Estimates, from a fitted model

ML-estimated formation enthalpy [eV/atom]
Li2V4O11 = -2.39
Cd0.6Mg0.4O = -2.00
SrMg(CO3)2 = -2.43
P63/mmc NLi = -0.34
Ge0.99As0.01 = -0.01
Pb3Hg2O8 = -0.81
ordered Hf0.6Ti0.4 = -0.03
CsBrCl2 (cesium dichlorobromide) = -1.27